Neural-network predictions for materials that may not exist

According to ML-DFT (r2SCAN), Y0.75Si0.25O1.306N0.213 glass (remark: a learned potential made the glass) has an estimated electronic gap counting tail states of 3.48 eV.
According to an ML model of a dielectric-dependent hybrid + spin-orbit coupling, β-Al0.25In0.25Ga1.5O3/β-Al1.5In0.25Ga0.25O3 on β-AlIn0.5Ga0.5O3(010) (remark: this method failed a lab check) has a conduction band offset Ec(second layer) − Ec(first layer) of 0.94 eV.
According to ML-r²SCAN+rVV10, ML WSi2N4 on a Mo (100) electrode has a rigid work of separation of 1.01 J m-2.
At the ML-DFT (r2SCAN) level, Sr2PtGe2 in C2/m, no. 12 shows a ρ(300 K) of 57 μΩ-cm.
According to ML-hybrid DFT (HSE06), Cd6PTe2I3 in C2/m, no. 12 has an estimated band-gap energy of 1.26 eV.
At the ML-hybrid DFT (HSE06) level, C22H16F6Te4O8S2U in P-1, no. 2 shows an estimated band-gap energy of 1.81 eV.
At the ML-hybrid DFT (HSE06) level, Zr3SiO8 in I-42m, no. 121 shows a static εr of 21.1.
At the ML-hybrid DFT (HSE06) level, Th13O14S12 in P4/nmm, no. 129 shows an estimated band-gap energy of 2.02 eV.
At the ML-DFT (r2SCAN) level, the (11-24) surface of Zr4Al3C6 in P63/mmc shows an E_surf of 2.43 J m-2.
At the ML-HSEsol level, Mg4Cd12Te15Se in Cm, no. 8 shows an estimated band-gap energy of 1.86 eV.
At the ML-r²SCAN+rVV10 level, the (101) surface of MgSc2SnAs4 in I-42m (from the bulk band edges) shows an E_vac − E_VBM of 4.90 eV.
At the ML-DFT (PBEsol) level, Sc4Zn3InIrRh in P-4m2 shows a ρ(300 K) of 31.2 μΩ-cm.
According to ML-DFT (r2SCAN), Sr2Al2TaNbO10 in P2/c, no. 13 has a static εr of 19.2.
At the ML-r²SCAN+rVV10 level, P-4m2 Si3Ge(210) [diamond structure (310)] on Im-3 CoSb3(110) (remark: this method failed a lab check) shows a work of separation of 1.93 J m-2.
At the ML-r²SCAN+rVV10 level, the (01-12) Pd3As2S6 surface in R3, no. 146 shows an E_surf of 0.48 J m-2.
At the ML-DFT (r2SCAN) level, Mn4Rh3Pt in P4/mmm, no. 123 shows a bulk modulus B0 of 178 GPa.